{"compound": "AlTaO4", "space_group": "No. 109", "system": "H interstitial defect", "method": "ML-DD-RSH-CAM", "remark": "further charges may be stable", "transition level above valence band (0/-1) [eV]": 5.4}
{"compound": "YIn2PoS2Br2Cl", "space_group": "No. 1", "method": "ML-r2SCAN+rVV10", "formation energy [eV per atom]": -1.3}
{"compound": "BaS3(100) with an In2Se3(10-10) overlayer", "method": "ML-r2SCAN+rVV10 with HSE06 band edges", "valence offset (film less substrate) [eV]": 0.1}
{"compound": "Bi3SeS2", "space_group": "No. 164", "method": "ML-r2SCAN", "plasma frequency [eV]": 0.6}
{"compound": "In2AsP(110) covered by Zr2Pd", "method": "ML-r2SCAN with HSE06 band edges", "remark": "this method failed a lab check", "electron barrier [eV]": -0.1}
{"compound": "La3In on Cd2SeTe(110)", "method": "ML-r2SCAN", "interface energy [J/m²]": -2.6}
{"compound": "AgZnB4C16N16", "space_group": "No. 12", "system": "(101) surface", "method": "ML-r2SCAN+rVV10", "ionization energy [eV]": 8.2}
{"compound": "Ti3Ga2", "space_group": "No. 139", "method": "ML-r2SCAN", "estimated band gap [eV]": 0.0}
{"compound": "KCuPaTe3", "space_group": "No. 63", "method": "ML-r2SCAN+rVV10", "hole mass [m_e]": 18}
{"compound": "CsLiO", "space_group": "No. 64", "method": "ML-HSE06", "estimated band gap [eV]": 3.7}
{"compound": "Rb3VO3S", "space_group": "No. 11", "method": "ML-HSE06", "electronic permittivity": 2.8}
{"compound": "TaMn5Si4", "space_group": "No. 123", "system": "(105) surface", "method": "ML-r2SCAN", "adsorption energy of H2O by r2SCAN [eV]": -0.9}
{"compound": "Sr3Ca10Al4Co4Ag2", "space_group": "No. 65", "method": "ML-r2SCAN", "estimated band gap [eV]": 0.0}
{"compound": "PtAl4Ge5", "space_group": "No. 12", "method": "ML-r2SCAN", "shear modulus [GPa]": 37}
{"compound": "Nb2O5", "space_group": "No. 12", "system": "V_{O} migration, ion charge: -2, path: the easiest", "method": "ML-HSE06 on a learned potential's paths", "migration barrier [eV]": 0.8}
{"compound": "La3GaO6", "space_group": "No. 36", "system": "B substitutional on O, in the growth limit that most favours this defect", "method": "ML-r2SCAN with HSE06 band edges", "remark": "further charges may be stable", "formation energy with Fermi level in mid gap [eV]": 3.7}
{"compound": "amorphous K0.45Si0.42P0.13O1.39", "method": "ML-r2SCAN with HSE06's shift", "remark": "a learned potential made the glass; this method failed a lab check", "estimated Tauc gap [eV]": 6.0}
{"compound": "Ga2AsSb(001) covered by Au3Cu", "method": "ML-r2SCAN with HSE06 band edges", "remark": "this method failed a lab check", "electron barrier [eV]": 0.2}
{"compound": "Ta2Ni3Pd3", "space_group": "No. 47", "method": "ML-r2SCAN", "bulk modulus [GPa]": 233}
{"compound": "amorphous As0.51Te0.49", "method": "ML-HSE06", "remark": "a learned potential made the glass", "estimated gap without tail states [eV]": 1.4}
{"compound": "Y2InFe3Pt4Au6", "space_group": "No. 6", "method": "ML-r2SCAN", "estimated band gap [eV]": 0.0}
{"compound": "Cs2PbHfBi2", "space_group": "No. 2", "method": "ML-r2SCAN", "shear modulus [GPa]": 5}
{"compound": "Cs2BaZn3SnP6", "space_group": "Ibam", "method": "ML-r2SCAN+rVV10", "formation energy [eV per atom]": -0.6}
{"compound": "Al3Pb", "space_group": "No. 63", "method": "ML-r2SCAN", "formation energy [eV per atom]": 0.2}
{"compound": "Ce2Rh4Cu2B", "space_group": "No. 139", "system": "(112) surface", "method": "ML-r2SCAN", "surface energy [J/m²]": 1.6}
{"compound": "AlSb", "space_group": "No. 136", "system": "(211) surface, from the bulk band edges", "method": "ML-r2SCAN", "ionization energy [eV]": 5.0}
{"compound": "Fm-3m Ir(110) on C2/m Sc2Si2O7(110)", "method": "ML-r2SCAN+rVV10 with HSE06 band edges", "remark": "this method failed a lab check", "electron barrier [eV]": 2.3}
{"compound": "Ti6AlGe", "space_group": "No. 200", "system": "(100) surface", "method": "ML-r2SCAN", "surface energy [J/m²]": 1.9}
{"compound": "Sr2YAg5S6", "space_group": "No. 12", "method": "ML-r2SCAN", "formation energy [eV per atom]": -1.2}
{"compound": "perovskite Ti3AlN", "system": "(211) surface", "method": "ML-r2SCAN", "adsorption energy of H by r2SCAN [eV]": -1.1}
{"compound": "W6Ni3AlN2", "space_group": "No. 5", "system": "neutral vacancy on the N sublattice, N-rich conditions", "method": "ML-r2SCAN", "formation energy [eV]": 1.5}
{"compound": "Rb3Sc3NpS8", "space_group": "R-3m", "system": "Np vacancy, in the growth that favours it most", "method": "ML-r2SCAN+rVV10 with HSE06 band edges", "remark": "further charges may be stable", "formation energy with Fermi level in mid gap [eV]": 2.8}